Estimated by a model fitted to DFT

{"compound": "LaPt2 (111)/V3Si (110) stack", "method": "ML-r2SCAN+rVV10", "work of separation [J/m²]": 3.65}
{"compound": "Pm-3m YPd3(100) on Pm-3m ScRh3(111)", "method": "ML-r2SCAN+rVV10", "work of separation [J/m²]": 3.56}